Machine-learning estimates, not calculations

P6₃/mmc Zr(0001) on top of P6₃/mmc Tc(101̄0) was studied in ML-r²SCAN+rVV10, where its work of separation (WoS) equals 4.86 J/m^2.

Fm3̄m Ni(100) on top of F4̄3m GaSb(110) was studied in ML-r²SCAN+rVV10 (remark: this method failed a lab check: work of separation), where its work of separation (WoS) equals 2.47 J/m^2.

I4₁md TaAs(001) on top of Pm3̄m Cu₃Au(110) was studied in ML-r²SCAN+rVV10, where its work of separation (WoS) equals 3.74 J/m^2.

Pm3̄m NbIr₃(100) on top of P6̄m2 LiPd(0001) was studied in ML-r²SCAN+rVV10, where its work of separation (WoS) equals 4.1 J/m^2.

I4/mmm TaNi₂(112) on top of Fm3̄m KI(100) was studied in ML-r²SCAN+rVV10 (remark: this method failed a lab check: work of separation), where its work of separation (WoS) equals 0.55 J/m^2.

Fm-3m Au(111) on I41md TaAs(101) was studied in ML-r²SCAN+rVV10, where its work of separation (WoS) equals 2.51 J/m^2.

Pnma Sr2Sn(101) on C2/c LaNbO4(110) was studied in ML-r²SCAN+rVV10, where its work of separation (WoS) equals 1.54 J/m^2.

Within ML-r²SCAN+rVV10, Im3̄m Fe(110) on top of I4/m Ti₄O₅(100) is found to have a work of separation (WoS) of 3.48 J/m^2.